Predictions of a model fitted to DFT:

Calculations on amorphous Si82Al11B7 oxide with ML-r²SCAN+rVV10 (remark: a learned potential made the glass) yield a formation energy per atom (E_form) of -2.95 eV per atom.
Calculations on glassy tantalum-hydrogen (74 at.% Ta and 26 at.% H, 2.146 g/cm3) with ML-r²SCAN+rVV10 (remark: a learned potential made the glass) yield a formation energy per atom (E_form) of 0.10 eV per atom.
Calculations on melt-quenched amorphous cobalt-hafnium-iron (46 at.% Co, 41 at.% Hf and 13 at.% Fe) with ML-r2SCAN (remark: a learned potential made the glass) yield a formation energy per atom (E_form) of -0.10 eV per atom.
With ML-r²SCAN+rVV10, we obtain for glassy aluminum-tellurium-selenium (45 at.% Al, 18 at.% Te and 37 at.% Se) (remark: a learned potential made the glass) a formation energy per atom (E_form) of -0.67 eV per atom.